Compound  Symmetry  System  Method  Remark  Result
Si1−xGex (x = 0.09375)/Si1−xGex (x = 0.28125) heterojunction on a (001) Si0.5Ge0.5 substrate  -  -  ML-HSE06+SOC  this method failed a lab check  CBO (Si0.71875Ge0.28125 relative to Si0.90625Ge0.09375) 0.17 eV
tetragonal Mg5NiAg4 (110) surface  P4/mmm  -  ML-r2SCAN  -  work function 4.04 eV
Sn6SiO8  P63mc  O vacancy  ML-HSE06  further charges may be stable  trap level Et − Ev (+/0) 0.99 eV
orthorhombic Sn2WO4  Pbcn  -  ML-r2SCAN+U  -  hole effective mass 1.10 m₀
tetragonal BiCoSbO6  P4_2nm  neutral V_O, O-rich  ML-r2SCAN  -  formation enthalpy 1.71 eV
cubic CaY6S8  Fm-3m  -  ML-r2SCAN  -  bulk modulus B 83 GPa
tetragonal Sc2MgGaC  P4/mmm  -  ML-r2SCAN  -  ħω_p 3.68 eV
orthorhombic Sc2SiSe  Cmcm  single Sc ↔ Si site swap, charge: 0  ML-r2SCAN  -  close anti-site pair energy 4.87 eV
triclinic Ca2B2O5  P-1  -  ML-r2SCAN  -  εs 7.6
Ta0.6Ba0.4O1.9/Si3Ge heterojunction  -  -  ML-r2SCAN with hybrid band edges  a learned potential made the glass; this method failed a lab check  conduction band offset (Ta0.6Ba0.4O1.9 minus Si3Ge) 1.55 eV
trigonal Y3Mg2B2 (10-10) surface  P3m1  -  ML-r2SCAN  -  specific surface energy 1.09 J m⁻²
c-BN  -  single B ↔ N site swap, charge: 0  ML-r2SCAN  -  close anti-site pair energy 11.60 eV
cubic Na3Mo8N12  Pm-3m  -  ML-r2SCAN  -  bulk modulus B 258 GPa
cubic TiPdSi  P2_13  neutral V_Pd, Pd-rich  ML-r2SCAN  -  formation enthalpy 2.58 eV
monoclinic AsSe2  C2  Br_Se  ML-r2SCAN+rVV10 with HSE06 band edges  further charges may be stable  trap level Et − Ev (0/-) 1.30 eV
orthorhombic BaScSb3PbO12  Cmcm  -  ML-r2SCAN  -  εs 13.8
Al3Mn electrode on ZrO2  -  -  ML-r2SCAN  a learned potential made the glass; this method failed a lab check  effective work function 3.61 eV
melt-quenched amorphous Si0.83Ti0.17O1.48N0.35  -  -  an ML model of a learned potential  -  density 2.56 g/cm^3
melt-quenched amorphous N50Ga38H12 (ρ = 2.957 g/cm³)  -  -  ML-r2SCAN  a learned potential made the glass  static relative permittivity 11.1
cubic VAs (100) surface  Fd-3m  -  ML-r2SCAN  -  work function 4.69 eV
La3Sb electrode on HfO2  -  -  ML-r2SCAN  a learned potential made the glass  unrelaxed work of separation 2.93 J m⁻²
tetragonal CaMgBiBr (101) surface  P4/nmm  from the bulk band edges  ML-HSE06  -  IP 4.18 eV
monoclinic Li10Mg2Mn3Ge5Se20  P2_1  -  ML-r2SCAN  -  bulk modulus B 33.1 GPa
face-centered cubic Pt(100)/tetragonal InGaP2(100) [zincblende (110)]  -  -  ML-r2SCAN+rVV10  this method failed a lab check  work per unit area to separate the interface into two free surfaces 3.41 J m⁻²